Properties predicted by machine learning for real and hypothetical materials (not first-principles results)

According to ML-r2SCAN+U, with HSE06's ε∞, HfGeO₄ (space group No. 19) has a total (electronic + ionic) dielectric constant of 16.

At the ML-PBE0 level, Lu₄ZrO₈ (space group No. 217) shows a total (electronic + ionic) dielectric constant of 14.

At the ML-r2SCAN and HSE06 level, YNbO₄ (space group No. 88) shows a total (electronic + ionic) dielectric constant of 19.

At the ML-r2SCAN meta-GGA level, Cs₂Cu₂Si₈O₁₉ (space group No. 11) shows a total (electronic + ionic) dielectric constant of 5.5.

At the ML-r2SCAN+U+rVV10 and HSE06 level, NH₄Co(HCO₂)Br₂ (space group No. 15) shows a total (electronic + ionic) dielectric constant of 5.9.

At the ML-r2SCAN and r2SCAN+rVV10 level, Sr3SiSe (space group Imma) shows a total (electronic + ionic) dielectric constant of 22.

At the ML-r2SCAN+U and HSE06 level, TeP4W2O18 (space group R3) shows a total (electronic + ionic) dielectric constant of 15.

At the ML-r2SCAN and r2SCAN+rVV10 level, Cd₃ZrSe₇ (space group No. 44) shows a total (electronic + ionic) dielectric constant of 15.

At the ML-r2SCAN and r2SCAN+rVV10 level, Mn₅S₂I₆ (space group No. 12) shows a total (electronic + ionic) dielectric constant of 11.

According to ML-r2SCAN and HSE06, Mg2CdSe3 (space group P2) has a total (electronic + ionic) dielectric constant of 7.

According to ML-r2SCAN+U and HSE06, K₂InH₂F₈ (space group No. 14) has a total (electronic + ionic) dielectric constant of 5.6.

According to ML-r2SCAN meta-GGA, YGa3O6 (space group Pna21) has a total (electronic + ionic) dielectric constant of 15.

According to ML-r2SCAN+rVV10, BaAl₂O₄ (space group No. 4) has a total (electronic + ionic) dielectric constant of 9.

According to ML-r2SCAN meta-GGA, La₄TiSi₂O₉F₆ (space group No. 63) has a total (electronic + ionic) dielectric constant of 16.

At the ML-r2SCAN and HSE06 level, PdTa2O6 (space group C2/c) shows a total (electronic + ionic) dielectric constant of 22.

At the ML-r2SCAN and r2SCAN+rVV10 level, As2Se2S (space group R-3m) shows a total (electronic + ionic) dielectric constant of 204.